# ML estimates

ML-HSE06 run on RbBaB3O6 [P6322], (10-12) surface, from the bulk band edges finished: ionization energy = 6.65 eV
ML-HSE06 run on calcium zirconate (CaZrO3) [R-3, #148], (10-14)-oriented surface, from the bulk band edges finished: ionization energy = 7.58 eV